Bi₆SeO₁₂ (Fdd2, orthorhombic) by ML-GW (G0W0 from r2SCAN) → estimated band gap 3.71 eV
Sr₂PbUO₆ (Fm3̄m, cubic) by ML-GW (G0W0 from r2SCAN) → estimated band gap 3.36 eV
AlMo₃O₆ (P3̄1m, trigonal) by ML-HSE06 hybrid DFT → estimated band gap 2.21 eV
LaYCrO6 (Aem2) by ML-HSE06 hybrid DFT → estimated band gap 3.19 eV
Rb2LiSbAs8O24 (P-1) by ML-HSE06 hybrid DFT → estimated band gap 4.32 eV
W₇IrSe₁₆ (P6̄m2, hexagonal) by ML-HSE06 hybrid DFT → estimated band gap 0.04 eV
CaZnTe₂ (I4̄2d, tetragonal) by ML-HSE06+D3 → estimated band gap 2.76 eV
Cs₄ZnSb₂ (R3, rhombohedral) by ML-HSE06 hybrid DFT → estimated band gap 1.52 eV